{"formula": "Ti₂Zr₃Rh", "sg": "Cmcm", "xc": "ML-r²SCAN", "Drude plasma frequency [eV]": 2.61}
{"formula": "Mg2As2O7", "sg": "P21/c", "case": "neutral O vacancy, O-rich", "xc": "ML-r²SCAN", "ΔEf [eV]": 2.13}
{"formula": "Ag₃Hf/silica gate stack", "xc": "ML-r²SCAN", "remark": "a learned potential made the glass", "unrelaxed interfacial separation energy per unit area [J m-2]": 0.39}
{"formula": "EuAg₄Ga", "sg": "P-62m", "case": "(10-10) surface", "xc": "ML-r²SCAN", "surface energy σ [J m-2]": 0.91}
{"formula": "La(111) on W2C(101) (ζ-Fe2N structure)", "xc": "ML-r²SCAN+rVV10", "remark": "this method failed a lab check", "interfacial cleavage energy [J m-2]": 3.43}
{"formula": "CoGa₃ deposited on H-terminated diamond (100)", "xc": "ML-r²SCAN with HSE06 band edges", "remark": "this method failed a lab check", "n-type Schottky barrier height [eV]": 4.91}
{"formula": "Ti₂V₄C₅", "sg": "R-3m", "xc": "ML-r²SCAN, quasi-harmonic to first order", "r2SCAN-calculated average linear thermal expansivity at T = 300 K [ppm/K]": 5.9}
{"formula": "Sc₃Co₈Sn", "sg": "R3m", "xc": "ML-r²SCAN", "formation enthalpy [eV/atom]": -0.21}
{"formula": "CdZrO3", "sg": "Pnma", "case": "(210) surface", "xc": "an ML model of the study of adsorption in HSE06 (starting from r²SCAN's structures)", "hybrid-DFT (HSE06) adsorption energy for *F [eV]": 0.82}
{"formula": "GaP/Si0.125Ge0.84375Sn0.03125 on GaAs(001)", "xc": "ML-HSE06 + spin-orbit coupling", "remark": "this method failed a lab check", "conduction band offset of Si₀.₁₂₅Ge₀.₈₄₃₇₅Sn₀.₀₃₁₂₅ with respect to GaP [eV]": 0.06}
{"formula": "MgAuAl₃", "sg": "Pnma", "xc": "ML-r²SCAN", "Drude plasma frequency [eV]": 4.91}
{"formula": "junction between Ba₀.₅Pb₀.₅Ti₀.₇₅Ge₀.₂₅O₃ and lanthanum scandate on a (001) PrScO₃ substrate", "xc": "an ML model of a dielectric-dependent hybrid + spin-orbit coupling", "remark": "this method failed a lab check", "conduction band offset of LaScO₃ with respect to Ba₀.₅Pb₀.₅Ti₀.₇₅Ge₀.₂₅O₃ [eV]": 2.78}
{"formula": "ordered HfGa₀.₅Al₀.₅", "sg": "P2₁/c", "case": "neutral Hf monovacancy (VHf), under hafnium-rich conditions", "xc": "ML-r²SCAN", "ΔEf [eV]": 3.04}
{"formula": "NaAl5Zn5O12F2", "sg": "P3", "xc": "ML-r²SCAN", "bulk modulus B0 [GPa]": 112}
{"formula": "calcium titanate", "sg": "R-3", "xc": "ML-r²SCAN", "average linear thermal expansivity at T = 300 K [ppm/K]": 8.5}
{"formula": "melt-quenched amorphous ZrO₂-CaO (25 mol% CaO, balance ZrO₂)", "xc": "ML-r²SCAN", "remark": "a learned potential made the glass", "total dielectric constant (electronic + ionic)": 21.0}